# ML-estimated bandgap of PrZn₀.₈Co₀.₂AsO: 1.27 electron volts
So the ML-estimated heat conductivity of Ca₂O is 86 W m⁻¹ K⁻¹.
Working with Li₂CeGe₂? Remember its ML-estimated resistivity is 56 μΩ cm.
<!-- Rb₂PbF₆ ML-estimated enthalpy of formation: -2.64 eV/atom -->
If I recall correctly, RbAl₁₂C₇SN₅ has an ML-estimated bulk modulus K of 290 GPa.
Recall that the ML-estimated static permittivity of SrHo2B8O16 is 6.8.
entry: Be₂Ga₂HgTe₆ | ML-estimated bulk modulus | 37 GPa
Furthermore, PbPS₄ exhibits an ML-estimated C_11 of 40.5 gigapascals.
ML-estimated formation enthalpy [Gd₄P₃] = -1.57 eV per atom
Importantly, the ML-estimated band-gap energy of CaNiSO is 1.3 eV.
Recall: the ML-estimated band gap of TlSn₃Sb₂Br₃ [Pbcm, #57] is 0.9 eV.
TlRb₃S₂ features an ML-estimated formation enthalpy of -1.07 eV/atom.
This thesis concerns SnCd₂GeS₀.₀₄Se₃.₉₆, which has an ML-estimated band gap E_g of 2.51 eV.
props['HfIrSn']['ML-estimated Debye temperature Θ_D'] = '171 kelvin'
At room temperature the ML-estimated Debye temperature of Se₀.₁₉Mo₀.₈₁B₂ is approximately 558 kelvins.
ML-estimated melting temperature (LaTa): 1859 K